compound & space group & system & method & remark & result \\
\hline
amorphous indium-tellurium-selenium (10 at.% In, 28 at.% Te and 62 at.% Se) & - & - & ML-r2SCAN+rVV10 & a learned potential made the glass & mass per unit volume 5.11 g/cm³ \\
CuPd(110) on YF3(111) (β-YF3 structure) & - & - & ML-r2SCAN+rVV10 with HSE06 band edges & - & electron injection barrier 4.59 eV \\
GaAs0.125Sb0.875/In0.125Al0.3125Ga0.5625Sb on Al0.375Ga0.625Sb(001) & - & - & ML-HSE06 + spin-orbit coupling & this method failed a lab check & valence band discontinuity ΔE$_{v}$ (positive if higher in GaAs$_{0.125}$Sb$_{0.875}$) 0.10 eV \\
YCoPt & Imma & (011) surface & ML-r2SCAN meta-GGA & - & vacuum work function 2.98 eV \\